Surrogate-model predictions

| crystal | functional | remark | work of separation [J/m²] |
|---|---|---|---|
| Pd3Sn(100) (Pm-3m)/MoO2(010) (P21/c) | ML-predicted r2SCAN+rVV10 | - | 1.38 |
| Li(110) on TaSi2(0001) (C40 structure) | ML-predicted r2SCAN+rVV10 | this method has passed no lab check, and failed one on pairs that react | 2.12 |
| IrGe(001) (Pnma)/Au(100) (Fm-3m) | ML-predicted r2SCAN+rVV10 | - | 2.4 |
| Ccce AuSn4(010) on Pm-3m LaPd3(100) | ML-predicted r2SCAN+rVV10 | - | 2.78 |
| In(001) (I4/mmm)/GdTaO4(001) (P2/c) | ML-predicted r2SCAN+rVV10 | this method failed a lab check: work of separation | 0.46 |
| Ho(10-10) (P63/mmc)/BaMg2As2(0001) (P-3m1) | ML-predicted r2SCAN+rVV10 | this method failed a lab check: work of separation | 1.5 |
| YH2(110) (Fm-3m)/TiC(100) (Fm-3m) | ML-predicted r2SCAN+rVV10 | - | 1.83 |
| C2/m Nb6C5(11-1) on Fm-3m Al(110) | ML-predicted r2SCAN+rVV10 | - | 3.21 |
| VN(100) (Fm-3m)/ZnTe(100) (F-43m) | ML-predicted r2SCAN+rVV10 | this method failed a lab check: work of separation | 0.61 |
| CuAl2(101) (I4/mcm)/BaTe3(101) (P-421m) | ML-predicted r2SCAN+rVV10 | this method failed a lab check: work of separation | 1.1 |
| P4/mmm CoPt(001) on P4/mmm Ba2Nb5O9(001) | ML-predicted r2SCAN+rVV10 | - | 1.95 |
| Cu(100) (Fm-3m)/Sm2O2S(01-11) (P-3m1) | ML-predicted r2SCAN+rVV10 | this method failed a lab check: work of separation | 1.07 |